Approximate values from a learned model:

Bi2O(SO3)2 in P42/ncm | ML-r2SCAN | r2SCAN high-frequency relative permittivity 4.94
Lu4HfGe3O14 in P21/m | ML-r2SCAN | rigidity modulus 83 GPa
Tl6V3FeMo2O20 in P-1 | ML-r2SCAN+U | static k value 23.5
(Mg,Tb)O_x-inserted amorphous SiO2/HfO2 (inserted cations: 75% Mg, 25% Tb) | ML-r2SCAN (remark: a learned potential made the glass; this method failed a lab check; the HfO2 is largely crystalline) | ΔV_th -0.364 V
Fm-3m TiC(100) on 4H SiC(0001)A | ML-r2SCAN+rVV10 with HSE06 band edges (remark: this method failed a lab check) | E_c − E_F at the interface 1.66 eV
CuAlSe2(100) in P-4m2 | an ML model of the study of adsorption in HSE06 (starting from r2SCAN+rVV10's structures) | CO adsorption energy (HSE06) -0.59 eV
PbTiO3–BaTiO3 heterointerface, coherently strained to (001)-oriented La0.5Bi0.5Al0.25Sc0.75O3 | an ML model of a dielectric-dependent hybrid with spin–orbit coupling (remark: this method failed a lab check) | valence band offset (PbTiO3 relative to BaTiO3) 0.90 eV
MoGeAl in Cmcm, (010) surface | an ML model of the study of adsorption in HSE06 (starting from r2SCAN's structures) | H adsorption energy (HSE06) -0.25 eV
CaPuSi2O7 in I4/m | ML-r2SCAN+U | m_h 9.5 m₀
TlYTe2 in R-3m, (10-10) surface, from the bulk band edges | ML-r2SCAN+rVV10 | E_vac − E_VBM 4.61 eV
LaWN3 in C2/c | ML-r2SCAN, over all directions | electron effective mass m* 1.94 m₀
SiO2-La2O3-MgO glass (molar ratio 85.3:5.3:9.5) | an ML model of a learned potential | specific mass 2.67 g/cc
Li6TlNbO6 in R-3m | ML-r2SCAN | ΔE_f -2.19 eV/atom
NiSn on amorphous HfO2 | ML-r2SCAN (remark: a learned potential made the glass; this method failed a lab check) | effective workfunction Φ_eff 4.41 eV
Na5LiO4 in P21/c | ML-DD-r2SCANH with spin-orbit coupling | predicted band-gap energy 5.81 eV
SrZn2SeS3 in R3m | ML-GW (G₀W₀@r2SCAN) | predicted band-gap energy 2.14 eV
Sr3Pt4Ge4 in Immm | ML-r2SCAN | ħω_p 3.90 eV
Ge62Se23As9Si6 glass | ML-r2SCAN with HSE06's shift (remark: a learned potential made the glass; this method failed a lab check) | predicted Tauc gap 0.54 eV
Ba2SnO4 in P4/mmm | ML-r2SCAN (remark: without LO-TO splitting) | maximum zone-center phonon frequency (no LO-TO splitting) 641 1/cm
ClF in P63mc | ML-HSEsol | ΔE_f -0.40 eV/atom
Ca3ThMoW3O14 in Fd-3m | ML-r2SCAN | α_V/3 at 300 K 6.8 10⁻⁶/K
Cu4WO5 in I4 | ML-r2SCAN | compression modulus 87 GPa
Cr in Im-3m, dilute Zr solute | ML-r2SCAN | enthalpy of dissolution of the solute from its elemental form 1.79 eV
P-4m2 InGaSb2(001) [zincblende (100)] on Fd-3m Si(110) | ML-r2SCAN+rVV10 (remark: this method failed a lab check) | work per unit area to separate the interface into two free surfaces 1.48 J/m2
KP5 in Pnma, pair of P_K and K_P antisite defects, charge: 0 | ML-r2SCAN+rVV10 | formation energy of a pair of neighbouring anti-site defects 2.95 eV
SrCaNiO2I2 in Cmcm | ML-r2SCAN+U+rVV10 | rigidity modulus 20.5 GPa
TaW2 in P4/mmm | ML-r2SCAN | ħω_p 6.60 eV
Fe(110) contact to CaGeN2(110) | ML-r2SCAN+rVV10 with HSE06 band edges (remark: this method failed a lab check) | E_c − E_F at the interface 1.92 eV
AgSn2Sb3 in Cc | ML-r2SCAN | rigidity modulus 19.0 GPa
CaNb2O6 in Pbcn, Ca migration by the vacancy mechanism, charge: 2, path: the easiest | ML-HSE06 on a learned potential's paths | migration energy ΔE_m 1.55 eV
CoZnGa4 in Ibam, (121) surface | ML-r2SCAN | surface formation energy 0.93 J/m2
CuTe(001) contact to BeO(10-10) | ML-r2SCAN+rVV10 with HSE06 band edges (remark: this method failed a lab check) | E_c − E_F at the interface 5.58 eV